## Zn4Te3S [#81]
ML-r2SCAN meta-GGA results
r2SCAN electronic dielectric constant: 7.33

## Pb3CdK8S10 [#163]
ML-HSE06 hybrid DFT results
ε∞: 4.26

## ScYSrO4 [#62]
ML-r2SCANh results
ε∞: 3.85

## Ta2Hf2Y3LaN10 [#38]
ML-r2SCAN meta-GGA results
r2SCAN electronic dielectric constant: 9.6

## Sm2O5Si [#15]
ML-r2SCAN meta-GGA results
ε∞: 3.42

## Ca10Te3Se2S5 [R3m]
ML-HSE06 hybrid DFT results
ε∞: 5.06

## SbI3BrN3 [#155]
ML-r2SCAN meta-GGA results
r2SCAN electronic dielectric constant: 5.29

## Sr5V4O15 [P-3m1]
ML-r2SCANh results
ε∞: 4.16

## GeNbO4 [#12]
ML-HSE06, on the structure from r2SCANh results
optical dielectric constant ε∞ calculated with HSE06: 4.95

## Hf7SiO16 [#1]
ML-HSE06 hybrid DFT results
ε∞: 4.12

## Zr3Ba4O10 [#139]
ML-r2SCAN meta-GGA results
r2SCAN electronic dielectric constant: 4.29

## Cu3Y2Nd4Cs3Se12 [#63]
ML-r2SCAN and r2SCAN+rVV10 results
ε∞: 6.46

## PdCdNiO4 [#74]
ML-HSE06 hybrid DFT results
ε∞: 5.95

## NbCoSr3N4 [#52]
ML-HSE06 hybrid DFT results
ε∞: 6.14

## Ir2Co2FeMn4F24 [#2]
ML-HSE06 hybrid DFT results
ε∞: 2.95

## TiGePt6O16 [#123]
ML-r2SCAN meta-GGA results
r2SCAN electronic dielectric constant: 8.8

## Li3CoH6 [Pnma]
ML-HSE06 hybrid DFT results
ε∞: 3.57

## olivine CdLiPO4
ML-HSE06 hybrid DFT results
ε∞: 2.83

## Co3O4Y2 [#14]
ML-HSE06 hybrid DFT results
ε∞: 6.71

## SnRb2Sb2Se9 [#4]
ML-r2SCAN meta-GGA results
r2SCAN electronic dielectric constant: 7.26

## NbTiMgTlO6 [#146]
ML-r2SCANh results
ε∞: 4.76

## Ge5OSe4 [#5]
ML-HSE06 hybrid DFT results
ε∞: 11.2

## Ge12Pt4SeS17 [#2]
ML-r2SCAN meta-GGA results
ε∞: 10.5

## WVScO7 [#1]
ML-r2SCAN meta-GGA results
r2SCAN electronic dielectric constant: 4.29

## TlSnCuF6 [#149]
ML-HSE06 hybrid DFT results
ε∞: 2.44

## GeSi2 [Cmcm]
ML-HSE06 hybrid DFT results
ε∞: 11.9

## Mg4B6O12Te [#217]
ML-r2SCANh results
ε∞: 3.03

## TiCa2O4 [#55]
ML-HSE06 hybrid DFT results
ε∞: 3.99

## Ta2BaO6 [#55]
ML-r2SCAN meta-GGA results
ε∞: 4.51

## Sc2MnS4 [#12]
ML-HSE06 hybrid DFT results
ε∞: 6.64

## Sn6Cd3ZnBe2P12 [#12]
ML-r2SCAN meta-GGA results
ε∞: 10.7

## Al2ScN3 [#71]
ML-HSE06 hybrid DFT results
ε∞: 6.13